Hf2V3Ga4 (P21/c) / ML-DFT-r2SCAN / energy of formation: -0.46 eV/atom
Bi2ZnF12 (P-1) / ML-r²SCAN+U+rVV10 / energy of formation: -2.10 eV/atom
Pd2MnTiF10 (#139) / ML-r²SCAN+U / energy of formation: -2.52 eV/atom
ScMgAuGa (Cmcm) / ML-r²SCAN+rVV10 / energy of formation: -0.62 eV/atom
Co2LiK5F12 (#146) / ML-DFT-r2SCAN / energy of formation: -2.78 eV/atom
LiSrZnAlO4 (I-4) / ML-DFT-HSE06 / energy of formation: -2.49 eV/atom
GaTa4C3 (#194) / ML-DFT-r2SCAN / energy of formation: -0.65 eV/atom
VNiNaO4 (#74) / ML-DFT-r2SCAN / energy of formation: -2.14 eV/atom
Zr10ON10 (#143) / ML-r²SCAN+U / energy of formation: -2.07 eV/atom
Cd7BeMg8Si16As32 (#82) / ML-r²SCANh / energy of formation: -0.33 eV/atom
MgTaVS4 (Pnnm) / ML-DFT-r2SCAN / energy of formation: -1.39 eV/atom
K2HI (#62) / ML-r²SCAN+rVV10 / energy of formation: -1.00 eV/atom
Zn2Pd4FeSc (#123) / ML-DFT-r2SCAN / energy of formation: -0.57 eV/atom
AcMnBeBO6 (#5) / ML-DFT-HSE06 / energy of formation: -2.63 eV/atom
SnIn2MgBa (#44) / ML-DFT-r2SCAN / energy of formation: -0.48 eV/atom
Ga2Al2Nb3TiSi (#3) / ML-DFT-r2SCAN / energy of formation: -0.51 eV/atom